Surrogate-model predictions

{"formula": "monoclinic HfO2", "sg": "P21/c", "case": "N interstitial adjacent to Ca at a site normally held by Hf", "xc": "ML-estimated HSE06", "remark": "shallow levels aren't counted", "location of ε(+1/0) above the valence band edge [eV]": 1.61}